Task: estimate the ML-r²SCAN+D3 result for glassy Ge–As–Sb–Se (19 at.% Ge, 12 at.% As, 5 at.% Sb and 64 at.% Se) (remark: a learned potential made the glass).
Answer: energy of formation per atom -0.13 eV/atom

Q: What does ML-r²SCAN give for amorphous As97Mg3 oxide (remark: a learned potential made the glass)?
A: The energy of formation per atom is -1.80 eV/atom.

Q: What does ML-r²SCAN give for glassy SiAlTaTiOx (Si:Al:Ta:Ti = 38:24:19:19) (remark: a learned potential made the glass)?
A: The energy of formation per atom is -2.98 eV/atom.

Q: What does ML-r²SCAN+D3 give for glassy Sb–Te–Se (19 at.% Sb, 11 at.% Te and 70 at.% Se) (remark: a learned potential made the glass)?
A: The energy of formation per atom is -0.02 eV/atom.

Task: estimate the ML-r²SCAN result for glassy SiAlOx (Si:Al = 76:24) (remark: a learned potential made the glass).
Answer: energy of formation per atom -2.94 eV/atom

Task: estimate the ML-r²SCAN result for glassy Si-La-Sc-O-N (cation ratio Si:La:Sc = 37:35:28, N/(N+O) = 0.3) (remark: a learned potential made the glass).
Answer: energy of formation per atom -2.81 eV/atom

Task: estimate the ML-r²SCAN result for glassy Si-Mg-O-N (cation ratio Si:Mg = 83:17, N/(N+O) = 0.33) (remark: a learned potential made the glass).
Answer: energy of formation per atom -2.22 eV/atom

Q: What does ML-r²SCAN+D3 give for amorphous As30Sb16Mg10Se35Te9 (remark: a learned potential made the glass)?
A: The energy of formation per atom is -0.20 eV/atom.